Properties predicted by machine learning for known or invented materials (not calculations)

With ML-r²SCAN+rVV10 with HSE06 band edges, we obtain for I4/mmm TaNi2(110) on P63/mmc BN(0001) (remark: this method failed a lab check) an electron barrier of 2.57 eV.

With ML-r²SCAN+rVV10 with HSE06 band edges, we obtain for an orthorhombic Fe3C(010) contact on cubic Mg2Ge(111) (remark: this method failed a lab check) an electron barrier of 0.04 eV.

With ML-r²SCAN+rVV10 with HSE06 band edges, we obtain for a CsCl-type HoHg(110) contact on orthorhombic Ba2ZnSb2(010) (remark: this method failed a lab check; 4f levels left out) an electron barrier of 0.09 eV.

With ML-r²SCAN+rVV10 with HSE06 band edges, we obtain for I4/m Hf5Te4(110) on Pnma LaYO3(100) (remark: this method failed a lab check) an electron barrier of 2.17 eV.